Output of a DFT surrogate (not first-principles results).

Calculations on La<sub>5</sub>AuSe<sub>8</sub> (I-4) (at 300 kelvin) with ML-r²SCAN+rVV10 yield a lattice thermal conductivity in 100 nm grains of 0.65 W/(m K). With ML-DFT (r2SCAN), we obtain for MnPt<sub>2</sub>O<sub>6</sub> (P-31m) (at 300 kelvin) a lattice thermal conductivity in 100 nm grains of 16.7 W/(m K). With ML-DFT (r2SCAN), we obtain for BaAl<sub>4</sub>Bi<sub>3</sub>F<sub>23</sub> (P2<sub>1</sub>2<sub>1</sub>2<sub>1</sub>) (at 300 kelvin) a lattice thermal conductivity in 100 nm grains of 0.90 W/(m K). Calculations on CrO(PO4) (P42/mbc) (at 300 K) with ML-r²SCAN+U yield a lattice thermal conductivity in 100 nm grains of 4.9 W/(m K). Calculations on Hf<sub>8</sub>Ti<sub>4</sub>N<sub>6</sub>O<sub>15</sub> (I-4) (at 300 kelvin) with ML-DFT (r2SCAN) yield a lattice thermal conductivity in 100 nm grains of 2.81 W/(m K). With ML-r²SCAN+U, we obtain for LaV(PO<sub>4</sub>)<sub>2</sub> (C2) (at 300 kelvin) a lattice thermal conductivity in 100 nm grains of 2.50 W/(m K). Calculations on MnSrTe2 (R-3m) (at 300 K) with ML-r²SCAN+rVV10 yield a lattice thermal conductivity in 100 nm grains of 1.35 W/(m K). Calculations on CuNbO3Cl (P-1) (at 300 K) with ML-DFT (r2SCAN) yield a lattice thermal conductivity in 100 nm grains of 3.92 W/(m K). With ML-r²SCAN+rVV10, we obtain for K<sub>3</sub>Gd<sub>2</sub>Sc<sub>3</sub>In<sub>6</sub>H<sub>2</sub>Cl<sub>22</sub> (P3) (at 300 kelvin) a lattice thermal conductivity in 100 nm grains of 0.353 W/(m K). Calculations on CrSbS (P213) (at 300 K) with ML-DFT (r2SCAN) yield a lattice thermal conductivity in 100 nm grains of 5.7 W/(m K). Calculations on Sr<sub>3</sub>Fe<sub>2</sub>O<sub>5</sub>Br<sub>2</sub> (I4/mmm) (at 300 kelvin) with ML-r²SCAN+U+rVV10 yield a lattice thermal conductivity in 100 nm grains of 2.62 W/(m K). Calculations on Li6O(AsO4)Cl (Pc) (at 300 K) with ML-DFT (r2SCAN) yield a lattice thermal conductivity in 100 nm grains of 2.50 W/(m K).